rhombohedral Ba2BiO6Ta in R-3 / ML-r²SCAN / clamped-ion dielectric permittivity ε(∞): 5.14